Read every value below as a machine-learned estimate of what the stated method would give, not as a calculation or measurement. Some random noise has been added.

The ML-predicted HSE06 number for the association energy (energy released on pairing, with all species neutral) of a single Hf atom replacing Ga and Br occupying one O site on neighbouring sites in Ga2O3 (C2/m) is -0.81 eV.
The table lists the ML-predicted HSE06 binding energy for a pair of adjacent defects in Ge comprising the Ti interstitial and an interstitial O atom (remark: all defects neutral) as 1.5 eV.
Here the binding energy (energy released when two neutral defects form a neutral pair) for a single In atom replacing Si and the Au_Si substitutional defect on neighbouring sites in SiGe is given by ML-predicted HSE06 as about 0.61 eV.
With ML-predicted r2SCAN, the interfacial segregation energy for a single W interstitial at an interface site in the La/Si(001) stack (remark: an idealized interface) is -2.1 eV.
For the dopant-decorated vacancy TeS2V in Ge, ML-predicted HSE06 gives the total binding energy (fully separated minus clustered, neutral charge states throughout) as 6.70 eV.
For a system consisting of Pt-ended delafossite-type PtCoO2(0001) coated with Pt(111), with 12.5 atoms/nm² of F at the boundary (remark: this method has passed no lab check, and failed one on pairs that react), the ML-predicted r2SCAN+rVV10 work of adhesion (energy per area to part the interface into relaxed surfaces, leaving the impurity where the energy is lower) is 1.7 J/m2.
For reference, the ML-predicted r2SCAN segregation energy (final minus initial energy as the dopant leaves the semiconductor interior for the best interface site) for an extra Li atom between lattice sites at the SiGe(110) face beneath a layer of TiPt8 (remark: an idealized interface) is about -1.0 eV.
ML-predicted r2SCAN puts the relaxed work of adhesion for the Sn(100)/zircon-type ZrSiO4(101) boundary decorated with a sheet density of 9.1e14 B atoms per cm² (remark: not checked against measurements) at 0.6 J/m².
In the ML-predicted r2SCAN+rVV10 description of the Fe(110)/CuAl2-type Ni2B(101) stack with 10.2 B atoms per square nanometre between the layers (remark: this method has passed no lab check, and failed one on pairs that react), the relaxed interfacial work of separation is 4.29 J/m2.
Q: What is the ML-predicted r2SCAN+rVV10 relaxed interfacial work of separation for Os(0001) on Fe2P-type Pd2Si(11-21) with B at a coverage of 0.62 ML where the two meet (remark: this method has passed no lab check, and failed one on pairs that react)? A: 4.2 J/m2.
In this work, the work of separation for the interface between TiN(001) and Ti-ended 312 MAX-type Ti3SiC2(0001) containing 2.1 atoms of C per square nanometre (remark: this method has passed no lab check, and failed one on pairs that react) at the ML-predicted r2SCAN+rVV10 level is 2.56 J/m².
This section concerns a single La atom replacing Si next to Sb on the Ge sublattice in SiGe, ordered as zinc blende (the real alloy is random), whose pair binding energy (neutral charge states, negative if unbound) in ML-predicted HSE06 is about 2.0 eV.
The ML-predicted r2SCAN number for the dopant segregation energy (best interface site relative to the semiconductor interior, negative if the interface is preferred) of an interstitial Ni atom placed at the Nb-on-Ge(111) interface (remark: an idealized interface) is -2.1 eV.
